La10ZnSb3AsPb5 in Cc by ML-DFT-r2SCAN -> Debye temperature 201 K
Mn2Al8Fe4CoNi in P-3m1, No. 164 by ML-DFT-r2SCAN -> Debye temperature 553 K
La5In4 in C2/m, No. 12 by ML-DFT-r2SCAN -> Debye temperature 183 K
PCl5 in Pbcm by ML-r²SCAN+rVV10 -> Debye temperature 168 K
Sr5Nb4O15 in P-3m1 by ML-DFT-r2SCAN -> Debye temperature 483 K
Sr2SnBiP in P2_1/m, No. 11 by ML-r²SCAN+rVV10 -> Debye temperature 160 K
Sr2CaAl2FeSi6 in R-3m, No. 166 by ML-DFT-r2SCAN -> Debye temperature 456 K
Y6Al3Zn9CoRh4 in I4/m, No. 87 by ML-DFT-r2SCAN -> Debye temperature 301 K
lanthanum diphosphide in I4/mmm, No. 139 by ML-DFT-r2SCAN -> Debye temperature 338 K
TiPt3Mg2 in P4/mmm, No. 123 by ML-DFT-r2SCAN -> Debye temperature 325 K
Mg2NiAg in I4/mmm, No. 139 by ML-DFT-r2SCAN -> Debye temperature 332 K
Rb4Al4Si19 in R3c, No. 161 by ML-DFT-r2SCAN -> Debye temperature 492 K
CrNi5 in Cmmm by ML-DFT-r2SCAN -> Debye temperature 516 K
La3Mg7In2 in R-3m, No. 166 by ML-DFT-r2SCAN -> Debye temperature 258 K
SnCrF7 in Pm, No. 6 by ML-r²SCAN+U -> Debye temperature 380 K
barium gallate in Imma, No. 74 by ML-r²SCAN+U -> Debye temperature 431 K
LuMoO4 in P2/c, No. 13 by ML-DFT-r2SCAN -> Debye temperature 448 K
O6PdAs in P4/mmm, No. 123 by ML-DFT-r2SCAN -> Debye temperature 413 K
Ti3Zn2O in P4_132, No. 213 by ML-DFT-r2SCAN -> Debye temperature 568 K
MgAgAu2 in P4/mmm, No. 123 by ML-DFT-r2SCAN -> Debye temperature 195 K
Dy3Ga18Ge19Pt2 in P-4m2, No. 115 by ML-DFT-r2SCAN -> Debye temperature 303 K
FePd3Ga in Cmcm, No. 63 by ML-DFT-r2SCAN -> Debye temperature 280 K
Hf3ZrSi3C3 in R3m, No. 160 by ML-DFT-r2SCAN -> Debye temperature 509 K
ScCrB2S6 in P312 by ML-DFT-r2SCAN -> Debye temperature 453 K